According to ML-optB86b-vdW, tetragonal AlKTe2 [I-42d] has an E_form of -0.76 eV per atom. According to an ML model of the study of a defect (r2SCAN+rVV10, against HSE06's band edges), Pt in an interstitial position in hexagonal gallium monosulfide [P6_3/mmc] (remark: further charges may be stable) has a ΔH_f of the defect at E_F = E_VBM + E_g/2 in its most favorable growth limit of 2.03 eV. According to ML-r2SCAN+rVV10, triclinic In2Fr2P2O [P-1] has a m_h* of 1.61 m_e. According to ML-r2SCAN, the orthorhombic Hf2N2O (011) surface [Immm] (from the bulk band edges) has an E_vac − E_VBM of 5.47 eV. At the ML-r2SCAN+D3 level, non-crystalline Se-Si-Ga (18 at.% Si and 18 at.% Ga, balance Se) (remark: a learned potential made the glass) shows a formation energy of -0.45 eV per atom. At the ML-DD-r2SCANH with spin-orbit coupling level, monoclinic Be7Ga3Si3Ge3WN17 [P2_1] shows a predicted bandgap energy of 2.97 eV. According to ML-HSE06, on the structure from r2SCAN+U, triclinic TaFeAcSrO6 [P1] has a high-frequency relative permittivity of 4.32. According to ML-r2SCAN with HSE06 band edges, Ni3Si on an InGaAs2 (001) substrate (remark: this method failed a lab check) has an electron injection barrier of 0.02 eV. According to ML-r2SCAN+rVV10, triclinic C8H10O3 [P-1] has a CBM effective mass of 5.6 m_e. At the ML model of an optimally tuned hybrid with spin-orbit coupling level, monoclinic ordered NaSe0.5S0.5 [Cm] shows a predicted bandgap energy of 2.79 eV. At the ML-r2SCAN level, tetragonal AgY4Li3C8O24 [I-42d] shows a m_h* of 22.0 m_e. According to ML-r2SCAN+rVV10, Sn (100)/rock salt-type NaCl (110) (remark: this method failed a lab check) has a work of separation W_sep of 0.30 J m⁻². At the ML-r2SCAN+U level, tetragonal HOF [P4_12_12] shows a predicted bandgap energy of 5.50 eV. According to ML-HSE06, orthorhombic In4Ba5Se4S7 [Imm2] has a high-frequency relative permittivity of 5.21. According to ML-r2SCAN+rVV10, InNb2S4 [R-3m] has a bulk elastic modulus of 50.8 GPa. At the ML-HSE06 level, Ba6AlInGa2Sn4 [P-6m2] shows a predicted bandgap energy of 0.00 eV. According to ML-HSE06, monoclinic C7H16B9N [Cc] has a predicted bandgap energy of 4.75 eV. At the ML-r2SCAN level, the tetragonal Re5Ta4Ti (105) surface [P4/mmm] shows a surface formation energy of 3.36 J m⁻². At the ML-r2SCAN level, the (110) surface of Ni5Li3 [P4/mbm] shows a work function φ of 3.36 eV. At the ML-r2SCAN level, a neutral Au monovacancy in tetragonal Au35Cu2Sc3Ca7 [P4/mmm] (Au-rich) shows a defect formation energy of 0.25 eV. At the ML-r2SCAN level, tetragonal Cu2AgBS4 [I-42m] shows a shear modulus μ of 22.4 GPa. According to ML-r2SCAN+rVV10 with HSE06 band edges, a tetragonal MoO2 (100)/cubic Ge (111) stack (remark: this method failed a lab check) has an electron injection barrier of 0.72 eV. At the ML-PBEsol level, the trigonal Au2Ti3B4 (0001) surface [P-3m1] shows a work function φ of 4.25 eV. According to ML-r2SCAN with HSE06 band edges, a Mg monovacancy in tetragonal ordered MgSn0.5Ge0.5P2 [I-4] (Δμ at the growth limit of lowest defect ΔH_f) (remark: further charges may be stable) has a formation energy (E_F = E_g/2) of 2.32 eV.